Compound  Space group  Case  Theory  Remark  Result
Zn₅Te₄S  Imm2, orthorhombic  at T = 300 K  ML-r2SCAN+rVV10  -  isotopically pure lattice thermal conductivity 9.7 W/(m K)
amorphous P83Ni11Nb6  -  -  ML-r2SCAN  a learned potential made the glass  density 3.88 g/cm³
Ga₃AlTi₅N₄  Imm2, orthorhombic  -  ML-PBEsol  -  formation energy -1.30 eV/atom
Mn3Ta on amorphous SiO2  -  -  ML-r2SCAN  a learned potential made the glass  unrelaxed work of separation 1.92 J/m²
BaZnCoF6  C2/c  (110) surface, from the bulk band edges  ML-r2SCAN  -  ionization potential 5.71 eV
cubic CeO₂(111)/trigonal Si₃N₄(101̄0) stack  -  -  ML-r2SCAN+rVV10  this method failed a lab check  work of separation 2.40 J/m²
amorphous La59Si33Ti8 oxynitride with 12% N  -  -  ML-r2SCAN  a learned potential made the glass  estimated gap with tail states 3.23 eV
MgSi3 on amorphous ZrO2  -  -  ML-r2SCAN  a learned potential made the glass; this method failed a lab check  effective work function 3.62 eV
cubic FeCo(110)/tetragonal Bi₂O₂Se(103) stack, fit 2  -  -  ML-r2SCAN+rVV10  this method failed a lab check  work of separation 1.87 J/m²
Y₆Zn₃O₁₁  P3̄m1, trigonal  -  ML-r2SCAN  -  mean linear thermal expansion at 300 K 8.0 ppm/K
Ca5Ga2P6  Pbam  -  ML-r2SCAN+rVV10  without LO-TO splitting  highest zone-center phonon 404 cm-1
AlNb₂Ti₃N₅  P2/m, monoclinic  -  ML-r2SCAN  -  shear modulus 159 GPa
Ge₂MgO₂I₂  C2/m, monoclinic  -  ML-r2SCAN  -  electronic permittivity by r2SCAN 5.45
amorphous 73TiO₂-27SiO₂ (mol%)  -  -  ML-r2SCAN  a learned potential made the glass  estimated gap with tail states 2.91 eV
cubic TiN(100)/monoclinic Ca₃V₂O₈(100) interface  -  -  ML-r2SCAN+rVV10 with HSE06 band edges  this method failed a lab check  electron barrier 0.49 eV
Cu₂Sc₃SbS₆  Fddd, orthorhombic  -  ML-r2SCAN+rVV10  -  formation energy -1.40 eV/atom